Predictions of a model fitted to DFT for materials that may not exist (not first-principles results)

## HfOs on GaAs(001)
ML-r²SCAN results
interface energy: 1.1 J/m²

## Y₂PtAu [Pmc2₁, no. 26]
ML-r²SCAN results
bulk modulus: 99 GPa

## amorphous Sb22Ge16Se62
ML-r2SCAN+D3 results
remark: a learned potential made the glass
formation energy: -0.2 eV/atom

## MgTe [F-43m], interstitial H
ML-HSE06 results
remark: further charges may be stable
transition level above valence band (+1/0): 1.6 eV

## KCuPu₂S₄ [Cmcm, no. 63]
ML-HSE06 results
electronic permittivity: 6.3

## amorphous S45La42Mg13 oxide
an ML model of a learned potential results
density: 4.5 g/cm³

## RuSiO₆ [Cm, no. 8]
ML-r2SCAN, quasi-harmonic to first order results
mean linear thermal expansion at 300 K by r2SCAN: 19 10⁻⁶/K

## Cs3TlO2 [Pmmn]
ML-r2SCAN+rVV10 results
mean electron effective mass: 0.9 m_e

## Mg₂Nb₂AlIn₇ (021) surface [Pmmm, no. 47]
ML-r²SCAN results
work function: 4.1 eV

## Y₂MnCrSi₂ [Pmc2₁, no. 26]
ML-r²SCAN results
shear modulus: 63 GPa

## RhBi₂ [I4/mmm, no. 139]
ML-r2SCAN+rVV10 results
formation energy: -0.1 eV/atom

## Zr₂Ta₄S (001) surface [P4/nmm, no. 129]
ML-r²SCAN results
work function: 3.5 eV

## ML WS₂–a-Ta₀.₆Mg₀.₄O₁.₉ interface
ML-r2SCAN with hybrid band edges results
remark: a learned potential made the glass; this method failed a lab check
electron barrier: 1.5 eV

## RaTa₂O₆ [P3₁21, no. 152]
ML-r²SCAN results
electronic permittivity: 4.3

## ZrW on amorphous Al2O3
ML-r²SCAN results
remark: a learned potential made the glass
unrelaxed work of separation: 3.3 J/m²

## InGaP (0001) surface [P6̄m2, no. 187]
ML-RPBE results
adsorption energy of CO by RPBE: 0.1 eV